compound & space group & method & remark & result \\
\hline
La3Ga5ThO14 & Pcca & ML-r2SCAN meta-GGA & - & hole mass 4.2 m_e \\
Cs2ZrBr4F2 & C2/m & ML-HSE06 hybrid DFT & - & estimated band gap 4.20 eV \\
Al$_{2}$O$_{3}$ with a crystalline MoPtC$_{2}$ overlayer, interfacial oxygen 4.5 nm⁻² & - & ML-r2SCAN meta-GGA & a learned potential made the glass & unrelaxed work of separation 2.16 J/m² \\
C11H14N4O2 & P1 & ML-HSE06 hybrid DFT & - & electronic permittivity 2.68 \\